Approximate values from a learned model for known or invented materials (not simulated directly).

Calculations on the SrHI homobilayer with ML-r²SCAN+rVV10 (remark: this method failed a lab check) yield a work of separation W_sep of 0.251 J/m^2.
With ML-r²SCAN+rVV10, we obtain for the TeC₄N₂H₈O₄ homobilayer (remark: this method failed a lab check) a work of separation W_sep of 0.370 J/m^2.